Read every value below as a machine-learned estimate of what the stated method would give, not as a calculation or measurement. Some random noise has been added.

The entry for a layer of Al3Sc(111) on a substrate of B-ended VB2(0001) (aluminium diboride structure) with an amount of O equivalent to 0.19 ML sandwiched between them (remark: not checked against measurements) records the ML-r2SCAN relaxed separation work as 2.6 J/m².
Q: What is the ML-r2SCAN impurity-modified work of separation for an overlayer of In(101) on SrO(001) (rock salt structure) with 4.2 atoms of B per square nanometre at the buried interface (remark: not checked against measurements)? A: 0.65 J/m2.
ML-r2SCAN+rVV10 | the interface between Pd(111) and A-type sesquioxide-type La2O3(0001) containing 11.2 Cl atoms per square nanometre (remark: this method failed a lab check: a work of adhesion's change between two substrates) | interfacial work of separation | 1.3 J/m2
For the Pd(111)/polar orthorhombic hafnia-type HfO2(210) interface after the addition of a sheet density of 1.1e15 O atoms per cm² (remark: not checked against measurements), the separation energy per unit area (after relaxation, impurity kept on the side that minimizes the energy) at the ML-r2SCAN level of theory is 0.5 J/m2.
Evaluating the work of separation (relaxed separated slabs minus the joined interface, per unit area, with the impurity on its preferred side) for Ir(111) on ReB2(10-10) (rhenium diboride structure) with Cl at an areal density of 12.7 nm^-2 where the two meet (remark: not checked against measurements) with ML-r2SCAN gives about 0.6 J/m².
Here the relaxed separation energy per unit area for Ag(111)/TiO2(110) (rutile structure) with Cl at an areal density of 3.5 nm^-2 between film and substrate (remark: not checked against measurements) is given by ML-r2SCAN as 0.5 J/m².
The ML-r2SCAN number for the work of separation (relaxed separated slabs minus the joined interface, per unit area, with the impurity on its preferred side) of Ir(111) deposited over 11.6 P atoms per square nanometre on rutile-type OsO2(110) (remark: not checked against measurements) is 1.4 J/m2.
For reference, the ML-r2SCAN+rVV10 work of separation after relaxation for C49-type TiSi2(010) coated with Sn(100), with 0.25 ML of N at the boundary (remark: this method has passed no lab check, and failed one on pairs that react) is 1.02 J/m2.
